Machine-learning estimates for real and hypothetical materials (not calculations)

We ran ML-r²SCAN on a neutral vacancy on the Sc sublattice in tetragonal Sc₄AgIn₃ in P4/mmm, no. 123 (at the Sc-rich extreme) and found that its E_form is 1.3 eV.

We ran ML-r²SCAN on a neutral vacancy on the N sublattice in hexagonal Tc₂N in P6₃/mmc, no. 194 (at the N-rich extreme) and found that its E_form is 1.4 eV.

When a neutral vacancy on the Sr sublattice in hexagonal Sr₃AlP₃ in P6₃/m, no. 176 (at the Sr-rich extreme) is calculated with ML-r²SCAN, the E_form is 5.0 eV.

When a neutral vacancy on the Ru sublattice in cubic Ti₂RuRh in Fm-3m, no. 225 (at the Ru-rich extreme) is calculated with ML-r²SCAN, the E_form is 1.6 eV.